Q: What does ML-DFT-r2SCAN give for AlGe<sub>2</sub>N<sub>3</sub> (Cc)?
A: The optical dielectric constant is 5.71.

Q: What does ML-r2SCAN+rVV10 on a learned potential's paths give for In diffusion via vacancies in indium telluride In<sub>2</sub>Te (P-3m1) (path: the easiest)?
A: The migration energy is 0.47 eV.

Q: What does an ML model of a dielectric-dependent hybrid with spin–orbit coupling give for La0.5Y0.5GaO3/K0.5Ag0.5Nb0.75Sb0.25O3 on LaAl0.5Ga0.5O3(001) (remark: this method failed a lab check)?
A: The valence-band edge of the first layer above that of the second layer is -0.57 eV.

Q: What does ML-DFT-r2SCAN give for Ir<sub>3</sub>Ru/a-HfO<sub>2</sub> (remark: a learned potential made the glass; this method failed a lab check)?
A: The gate electrode EWF is 4.66 eV.